# Neural-network predictions for materials that may not exist

When U4LiGe(110) [P4/mcc] is calculated with ML-r2SCAN, the WF is 3.3 eV.
We ran ML-r2SCAN on the (310) surface of Y2PdGe2 [P4/mbm] and found that its WF is 3.7 eV.